| formula | symmetry | system | method | remark | result |
|---|---|---|---|---|---|
| Bi2Sb4Ir3 | P63mc | - | ML-DFT-PBEsol | - | estimated Eg 0.00 eV |
| B2InPd | Amm2 | - | ML-r²SCAN, quasi-harmonic to first order | - | αV/3 at 300 K (r2SCAN) 10.5 ×10⁻⁶ K⁻¹ |
| CuO3V | R-3 | point defect Mg(Cu), Δμ at the growth limit of lowest defect ΔHf | ML-r²SCAN with HSE06 band edges | further charges may be stable | ΔHf (EF = E_VBM + Eg/2) 0.27 eV |
| CaMgAu4 | C2/m | - | ML-DFT-r2SCAN | - | estimated Eg 0.00 eV |
| In0.125Ga0.875As0.5P0.5/HgMgSe (Hg content 50%) heterostructure (substrate: InP(001)) | - | - | ML-HSE06 with spin–orbit coupling | this method failed a lab check | conduction band discontinuity ΔEc (positive if higher in Hg0.5Mg0.5Se) -0.45 eV |
| cobalt metal | P6/mmm | dilute Sr impurity | ML-DFT-r2SCAN | - | solution energy E_sol (elemental solute reference) 4.34 eV |
| amorphous Si-Al-O-N (cation ratio Si:Al = 62:38, N/(N+O) = 0.11) | - | - | ML-r²SCAN+rVV10 | a learned potential made the glass | Young's modulus 104 GPa |
| AlGaSb (Al content 50%)/InAlAs (In content 87.5%) heterostructure (substrate: InP(001)) | - | - | ML-HSE06 with spin–orbit coupling | this method failed a lab check | conduction band discontinuity ΔEc (positive if higher in In0.875Al0.125As) -0.91 eV |
| MnTl8Se8 | Pnma | Se migration by the vacancy mechanism, path: the easiest | ML-r²SCAN on a learned potential's paths | - | barrier height for migration 0.83 eV |
| Fm-3m Ir2P(110) on Cmc21 Sr2Nb2O7(010) | - | - | ML-r²SCAN+rVV10 with HSE06 band edges | this method failed a lab check | Schottky barrier Φn 0.29 eV |
| mullite-type Bi2Fe4O9 | - | for T = 300 K | ML-r²SCAN+U | - | isotope-pure lattice thermal conductivity (LTC) 3.9 W/m·K |
| As2Li8Po | Immm | point defect Ge(As) | ML-DFT-HSE06 | further charges may be stable | (0/−1) thermodynamic transition level above the valence band edge 0.54 eV |
| β-Ga2O3(100) with a Li overlayer | - | - | ML-r²SCAN with HSE06 band edges | this method failed a lab check | Schottky barrier Φn -0.19 eV |
| Li(110)/Ta2O5(100) interface | - | - | ML-r²SCAN+rVV10 | this method failed a lab check | work of separation W_sep 1.69 J m⁻² |
| AcMg3N3 | P63/mmc | (11-20) surface | ML-r²SCAN+rVV10 | - | surface energy σ 1.27 J m⁻² |
| CsRh2Se2 | I4/mmm | - | ML-r²SCAN+rVV10 | - | ΔEf -0.68 eV/atom |